Surrogate-model predictions

When a Ge_Al-F_i pair in α-Al2O3 is calculated with ML-predicted HSE, the binding energy (Ge_Al^{+} + F_i^{-} ⇌ (Ge_Al-F_i)^{0}, positive = bound) is 0.58 eV.
When a C_B-Li_i pair in hexagonal BN is calculated with surrogate HSE, the binding energy (C_B^{0} + Li_i^{+} ⇌ (C_B-Li_i)^{+}, positive = bound) is 0.25 eV.
When a C_O-I_O pair in ferroelectric orthorhombic HfO2 is calculated with estimated HSE, the binding energy (C_O^{0} + I_O^{+} ⇌ (C_O-I_O)^{+}, positive = bound) is 1.33 eV.
We ran ML-estimated HSE on a Hf_Ga-V_N pair in alpha-GaN and found that its binding energy (Hf_Ga^{+} + V_N^{0} ⇌ (Hf_Ga-V_N)^{+}, positive = bound) is 0.38 eV.